Estimates from a network trained on simulations for real and hypothetical materials

compound, space group, theory, bulk modulus [GPa]
LiNi4Zn8, I4/mmm, ML-r2SCAN meta-GGA, 119
YbRh3C, Pm-3m, ML-r2SCAN meta-GGA, 206